Properties predicted by machine learning for materials that may not exist (not first-principles results):

formula & symmetry & functional & result \\
\hline
tetragonal Sc4MnZnGa2Ni4(100) surface & I4/mmm, No. 139 & ML-DFT-r2SCAN & adsorption energy of N by r2SCAN -2.41 eV \\
cubic NdMnSi & P213, No. 198 & ML-r2SCAN+rVV10 & shear modulus 41.8 GPa \\